README: all listed values are machine-learned estimates of what the stated method would give and should not be cited as calculations or measurements. Some random noise has been added.

The predicted binding energy (drop in energy from two distant neutral defects to one neutral pair) for one Nb atom in an interstitial position and substitutional Pt side by side in Ge, using ML-HSE06, is 1.4 eV.
With exchange and correlation described by ML-HSE06, the binding energy (separated minus paired, all defects neutral) for a defect pair in SiGe (F-43m) with an extra Mn atom between lattice sites next to substitutional Hf on the Si site is about 1.1 eV.
As for a single Ti interstitial added to the N4V cluster in silicon, the incremental binding energy (separate cluster and interstitial minus the combined complex, all neutral) with ML-HSE06 comes out at about 0.97 eV.
In the case of the Fe interstitial paired with Hf on the Ge sublattice at nearest-neighbour distance in Ge, the defect binding energy (pair and separate parts all uncharged, positive means bound) from ML-HSE06 is 1.35 eV.
In this work, the association energy (energy released on pairing, with all species neutral) for Ti on a host lattice site as a nearest neighbour of In occupying one Si site in silicon at the ML-HSE06 level is 0.10 eV.
Next is a complex of one vacancy and two S on adjoining lattice sites in germanium after capturing Ag at an interstitial site, where ML-HSE06 puts the capture energy (drop in energy on adding one neutral interstitial to the neutral cluster) at about 3.18 eV.
The short answer is that the ML-HSE06 binding energy (drop in energy from two distant neutral defects to one neutral pair) for the Hf_Ge substitutional defect and a single Sb atom replacing Ge on neighbouring sites in SiGe is 0.6 eV.
For the binding energy (drop in energy from two distant neutral defects to one neutral pair) for Al occupying one Ge site directly beside the Li_Ge substitutional defect in Ge, the ML-HSE06 value is 0.6 eV.
Our ML-HSE06 estimate of the pair binding energy (energy of the isolated neutral defects minus that of the neutral pair) for the Mn_Ge substitutional defect and a single Si vacancy in adjacent positions in the SiGe, ordered as zinc blende (the real alloy is random) lattice is 1.7 eV.
ML-HSE06 predicts the total neutral-cluster binding energy for a vacancy with two In and two Ga on neighbouring lattice sites in germanium to be 3.38 eV.
In the case of a substitutional Mg atom and Be at a site normally held by Ge on neighbouring sites in germanium, the association energy (energy released on pairing, with all species neutral) from ML-HSE06 is 0.6 eV.
The short answer is that the ML-HSE06 complex binding energy (sum of the two neutral formation energies minus that of the neutral pair) for the Fe_i defect and the Mg-on-Ge substitution side by side in germanium is 1.8 eV.
